Crystal & Space group & System & Method & Surface energy [J/m²] \\
\hline
Rh3Si8 & C2/m & (010) facet & ML-r2SCAN meta-GGA & 1.31 \\
Tl6Cd2Br3Cl7 & Pm & (011) surface & ML-r²SCAN+rVV10 & 0.27 \\
Mo5Si & C2/m & (101) facet & ML-r2SCAN meta-GGA & 2.82 \\
CrVSe3 & P21/m & (110) surface & ML-r²SCAN+rVV10 & 0.65 \\
Zr4Al11Si & Pmmm & (102) facet & ML-r2SCAN meta-GGA & 1.55 \\
yttrium monoantimonide & Fm-3m & (100) facet & ML-r²SCAN+rVV10 & 0.75 \\
Ca2BAc3O8 & P2_1 & (110) facet & ML-r²SCAN+U & 0.96 \\
SrGe5 & P6/mmm & (21-30) surface & ML-r²SCAN+rVV10 & 0.58 \\